# Machine-learning estimates (not simulated directly)

We ran ML-HSE06 + SOC on the SiGe (Ge content 50%)–GeSn (Sn content 6.25%) heterointerface on Si0.75Ge0.25(001) (remark: this method failed a lab check) and found that its hole barrier from the first layer into the second is -0.68 eV.
When Mg2PN3(100) with a Sn(100) overlayer is calculated with ML-r2SCAN+rVV10 with HSE06 band edges (remark: this method failed a lab check), the electron barrier is 3.33 eV.
We ran ML-HSE on Na2SrLa3Ni6Au16 (Imm2) and found that its estimated band gap is 0.00 eV.
We ran ML-r2SCAN+rVV10 with HSE06 band edges on the NaTaO3(010) (orthorhombic perovskite type)/Hf(0001) interface and found that its electron barrier is 0.02 eV.
When Cu2HgSiS4(010) with an AlB2(0001) overlayer is calculated with ML-r2SCAN+rVV10 with HSE06 band edges (remark: this method failed a lab check), the electron barrier is 0.51 eV.
We ran ML-r²SCAN on BaSrReN3 (P63/mmc) (temperature: 300) and found that its mean lattice thermal conductivity with one isotope of each element at 300 K by the Boltzmann equation in r2SCAN is 2.94 W/(m K).
We ran ML-r2SCAN+rVV10 on YTe (Fm-3m) and found that its plasma frequency is 5.92 eV.
We ran ML-r²SCAN on HgAl2Se4 (Fd-3m) (at T = 300 K) and found that its isotopically pure lattice thermal conductivity is 2.13 W/(m K).